# Estimates from a network trained on simulations for possibly hypothetical materials (not simulated directly)

[ML-r2SCAN] VPd4O in P4/mmm: imaginary dielectric function ε2 (interband only) at 3 eV = 14
[ML-r2SCAN] Ba8Al5P4O28 in I4/mmm: imaginary dielectric function ε2 (interband only) at 3 eV = 0.22
[ML-r2SCAN] Hf2IrGe2 in C2/m: imaginary dielectric function ε2 (interband only) at 3 eV = 16
[ML-r2SCAN] Au6ZnIn in Fmmm: imaginary dielectric function ε2 (interband only) at 3 eV = 8
[ML-r2SCAN] Zr6Ag5 in Immm: imaginary dielectric function ε2 (interband only) at 3 eV = 11
[ML-r2SCAN] Y6Al3Ni3Sn4Au2 in P-62m: imaginary dielectric function ε2 (interband only) at 3 eV = 16
[ML-r2SCAN] Mg3IrO5 in Pmmm: imaginary dielectric function ε2 (interband only) at 3 eV = 0.69
[ML-r2SCAN] PdAu3 in Pm-3m: imaginary dielectric function ε2 (interband only) at 3 eV = 10
[ML-r2SCAN] NbAu2Zn in Pmmn: imaginary dielectric function ε2 (interband only) at 3 eV = 14
[ML-r2SCAN] Mg6Bi5 in C2/m: imaginary dielectric function ε2 (interband only) at 3 eV = 19
[ML-r2SCAN] Li3Zr4Ge2Ir2Rh2 in P4mm: imaginary dielectric function ε2 (interband only) at 3 eV = 17
[ML-r2SCAN] VCr12Ge3 in P4/mmm: imaginary dielectric function ε2 (interband only) at 3 eV = 23
[ML-r2SCAN+rVV10] CaGe3Sb4 in Pm-3m: imaginary dielectric function ε2 (interband only) at 3 eV = 8
[ML-r2SCAN+rVV10] Co5SiNi3Te14 in P2/c: imaginary dielectric function ε2 (interband only) at 3 eV = 12
[ML-r2SCAN] Y4InB3 in P63/mmc: imaginary dielectric function ε2 (interband only) at 3 eV = 8
[ML-r2SCAN] CaLa5Zr6In6Au3 in C2: imaginary dielectric function ε2 (interband only) at 3 eV = 11
[ML-r2SCAN] LaIrIn4Si2 in P4/mmm: imaginary dielectric function ε2 (interband only) at 3 eV = 17
[ML-r2SCAN] AuBiAs in P213: imaginary dielectric function ε2 (interband only) at 3 eV = 17
[ML-r2SCAN+rVV10] SrCa7Fe4Si4As4 in P4/nmm: imaginary dielectric function ε2 (interband only) at 3 eV = 10
[ML-r2SCAN] Sc4IrCu2Ga in R-3m: imaginary dielectric function ε2 (interband only) at 3 eV = 10
[ML-r2SCAN] Sr4Tl4In4Ir2RuRh in Cmm2: imaginary dielectric function ε2 (interband only) at 3 eV = 10
[ML-r2SCAN] PuTi3Te2S2 in P3m1: imaginary dielectric function ε2 (interband only) at 3 eV = 10
[ML-r2SCAN] RhCoSiIr in F-43m: imaginary dielectric function ε2 (interband only) at 3 eV = 17
[ML-r2SCAN+rVV10] La4Te2I3 in P-3m1: imaginary dielectric function ε2 (interband only) at 3 eV = 2.4